Approximate values from a learned model.

We ran ML-r2SCAN on VMn5 (Cmmm) and found that its estimated Eg is 0.00 eV.